ML-r²SCAN+rVV10 and r²SCAN predicts that orthorhombic AgYBaSe₂O (space group Cmcm) has a conduction-band polaron binding energy of 54 meV.